Within ML-DFT (r2SCAN), NaAlC4O8 in Cmcm (at 300 K) is found to have an isotopically pure lattice thermal conductivity of 2.28 W/(m K).